Surrogate-model predictions

crystal; space group; case; functional; result
CuAu-I ordered InGaAs2; P-4m2; N on As's site next to interstitial Fe, an ordered alloy; estimated HSE06; binding energy of the complex (N_As (q = 0) + Fe_i (q = +1) ⇌ (N_As-Fe_i) (q = +1), positive = bound) 0.17 eV
w-aluminium nitride; -; (Ag_Al + Ca_Al) complex; surrogate HSE06; binding energy of the complex (Ag_Al (q = 0) + Ca_Al (q = -1) ⇌ (Ag_Al-Ca_Al) (q = -1), positive = bound) 0.38 eV